# Properties predicted by machine learning (not simulated directly)

| Formula | Method | Remark | Barrier height for electrons going from RbAu to KNdS2 [eV] |
|---|---|---|---|
| film of R-3m KNdS2(10-11) on Pm-3m rubidium auride (100) | ML-r2SCAN+rVV10 with HSE06 band edges | 4f levels left out | 0.98 |